Surrogate-model predictions for real and hypothetical materials (not simulated directly)

With ML-r2SCAN, we obtain for Sr2Cu2In (Immm) a B_0 of 41.5 GPa.
With ML-r2SCAN, we obtain for orthorhombic W4V4Ti3ScB8C4 (Amm2) a B_0 of 283 GPa.
With ML-PBEsol, we obtain for hexagonal NiCo4Gd (P-6m2) a B_0 of 165 GPa.
With ML-r2SCAN, we obtain for trigonal CuMg8As6 (P-31m) a B_0 of 60 GPa.
With ML-r2SCAN, we obtain for orthorhombic GaAuCu2Sr (Imm2) a B_0 of 76 GPa.
With ML-r2SCAN, we obtain for tetragonal Y16Mn21Co3Ge32Ru8 (P4/mmm) a B_0 of 104 GPa.
Calculations on Cs2CuI2Cl2 (Cmce) with ML-r2SCAN+rVV10 yield a B_0 of 14.9 GPa.
Calculations on triclinic Co17Eu2 (P-1) with ML-PBEsol yield a B_0 of 159 GPa.
With ML-PBEsol, we obtain for rhombohedral SnSc3CN (R3m) a B_0 of 120 GPa.
Calculations on tetragonal Al3NaGe (P4/nmm) with ML-r2SCAN+rVV10 yield a B_0 of 50.2 GPa.
Calculations on tetragonal Ba2AgHg2As3O12 (I41/acd) with ML-r2SCAN yield a B_0 of 78 GPa.
With ML-r2SCAN, we obtain for orthorhombic ZnCu22Yb6 (Immm) a B_0 of 99 GPa.